{"formula": "MnRh3Zn2", "sg": "Cmmm", "xc": "ML-DFT (r2SCAN)", "estimated bandgap [eV]": 0.00}
{"formula": "amorphous Hf89Pb11 oxide", "xc": "ML-r2SCAN+rVV10", "remark": "a learned potential made the glass", "E-modulus [GPa]": 129}
{"formula": "NaI(110) [Fm-3m]/CaSnO3(100) [Pnma] junction", "xc": "ML-r2SCAN+rVV10 with HSE06 band edges", "ΔE_v (NaI relative to CaSnO3) [eV]": 1.13}
{"formula": "Na2O(111) [Fm-3m]/GaGeTe(0001) [R-3m] junction", "xc": "ML-r2SCAN+rVV10 with HSE06 band edges", "ΔE_v (Na2O relative to GaGeTe) [eV]": -0.25}